Estimates, from a fitted model

For RbIn2Ag2BiSe6, the room-temperature ML-estimated band gap is 1.02 eV.

tantalum cobalt silicide (TaCoSi) sample notes — ML-estimated heat conductivity should be 0.088 W/(cm K).